* Ga2Po5 [I4/m]: ML-r2SCAN+rVV10 formation energy -0.17 eV atom⁻¹
* CdBi2Se4 [Fd-3m], (111) surface, from the bulk band edges: ML-r²SCAN ionization energy 4.99 eV
* AsBeFeTe [Pbcn], temperature: 300: ML-r²SCAN direction-averaged phonon thermal conductivity of the isotopically pure crystal at 300 K from the Boltzmann transport equation with r2SCAN 14.9 W m-1 K-1
* Lu3TaO7 [C2221]: ML-r²SCAN shear elastic modulus 90 GPa
* Cl6CsI5La3Na [I-4]: ML-HSE06 predicted Eg 4.36 eV
* amorphous W77Al16Ni7: ML-r²SCAN (remark: a learned potential made the glass) formation energy per atom (E_form) 0.29 eV atom⁻¹
* AsBa [P-6m2]: ML-r2SCAN+rVV10 direction-averaged phonon thermal conductivity of the isotopically pure crystal at 300 K from the Boltzmann transport equation with r2SCAN 2.60 W m-1 K-1
* a-Ga14.3Si13.1Zn12.4O60.2: ML-r²SCAN (remark: a learned potential made the glass) static dielectric constant 8.6